Surrogate-model predictions

According to ML-estimated r2SCAN, Ru interstitial migration in gallium phosphide (q = +2) has a migration barrier of 1.38 eV.
At the surrogate HSE06 level, Ag on B's site next to O on N's site in BN (F-43m) (remark: shallow levels aren't counted) shows an E_c − ε(+1/0) of 5.2 eV.
At the ML-HSE06 level, the Cl–Mg complex (Cl_Si–Mg_Si) in 4H-silicon carbide (P63mc) (remark: shallow levels aren't counted) shows an ε(+1/0) − E_v of 1.47 eV.
According to ML-predicted HSE06, the Li–S complex (Li_Be–S_O) in wurtzite beryllium oxide (P63mc) has an association energy ((Li_Be–S_O)^× formed from Li_Be′ + S_O^•, positive means attraction) of 1.34 eV.